Rough figures, taken from calculations and perturbed at random.

Checked the approximate r2SCAN+rVV10 work of separation for Ia-3d Y3Al5O12(110) on F-43m CdS(110) and got about 1.23 J/m².
Note on F on O's site next to N on O's site in cubic Y2O3 (Ia-3): metastable ε(2+/1+) − E_v with approximate r2SCAN meta-GGA is about 0.1 eV.
Within the approximate HSE06 hybrid DFT approximation, the metastable E_c − ε(1−/2−) for Al on Ga's site next to a vacancy of Ga in InGaZnO4 (P2/m, an ordered alloy) (remark: Al_Ga–v_Ga can rearrange into a lower defect) takes the value about 1.13 eV.
Modelling La diffusing interstitially in β-gallium oxide (q = +3) (remark: r2SCAN's barrier changed by +0.32 eV from the smaller supercell to the larger, so it may not be converged in the cell's size; In r2SCAN a form with the displaced host atom further from the guest, or the host further rearranged, lies up to 0.8 eV below the lowest compact form; The r2SCAN search in 90 sites also met a path whose top is at only about 1.1 eV) with approximate HSE06 hybrid DFT, one finds that the migration barrier height along [0 1 0] is 1.78 eV.
Going by approximate r2SCAN+rVV10, the work of separation for Ga(010) on B-ended ReB2(0001) (rhenium diboride structure) should be about 1.68 J/m².
With the approximate r2SCAN+rVV10 with HSE06 band edges functional, the valence-band offset (film minus the substrate) for calcium dialuminate (11-1) [C2/c] covered by Bi2Se3O10(110) [C2/c] works out to about -0.94 eV.
Turning to beryllium substituted for gallium or indium at the interface between In0.25Ga0.75As and the GaAs(001) substrate (1.56×10¹⁴ per cm²), the approximate HSE06 hybrid DFT segregation energy E_seg from the GaAs interior amounts to about -0.17 eV.
For reference, the approximate r2SCAN meta-GGA migration energy (E_m) for three-dimensional transport for Ga migration by the vacancy mechanism in C (Fd-3m, diamond-cubic, on C's site, paired with a vacancy of C, charge -2, unpaired electrons: 1) (remark: r2SCAN's barrier changed by -0.39 eV from the smaller supercell to the larger, so it may not be converged in the cell's size) is about 8.29 eV.
The approximate r2SCAN+rVV10 with HSE06 band edges conduction-band offset (film minus the substrate) for Cs2P3(001) [Fmmm] covered by cadmium silicon arsenide (110) [I-42d] is -1.39 eV.
Approximate r2SCAN (VASP, relaxed) electron SBH shift for As for Si in the film (site 1, with 1 Ti and 3 Si as neighbours) at a contact of amorphous Ti0.50Si0.50 on Si, sample 4: about -0.01 eV.
When migration of the Ti_{Sn}–V_{Sn} pair in rutile tin dioxide (q = -4) is treated with approximate r2SCAN meta-GGA, the migration barrier height along [0 0 1] is 3.51 eV.
[approximate r2SCAN meta-GGA] The ε(1+/1−) − E_v for a Na interstitial defect (Na_{i}) in alpha-quartz silica (P3_221, #154) (remark: the host may rearrange around Na_i(-1)) is about 6.0 eV.
If you need the ε(0/1−) − E_v for B on Al's site next to O on N's site in wurtzite AlN (P63mc), approximate PBE0 gives 6.12 eV.
